Surrogate-model predictions

Formula & Symmetry & System & Theory & Energy to exchange two nearby atoms [eV] \\
\hline
MgSc4P4Ir11 & No. 12 & Mg_Ir + Ir_Mg antisite pair, charge: 0 & ML-DFT (r2SCAN) & 1.7 \\